formula	theory	remark	density [g/cm³]
52SnO2-28MgO-16ZnO-4HfO2 glass (mol%)	ML-r2SCAN+rVV10	a learned potential made the glass	5.9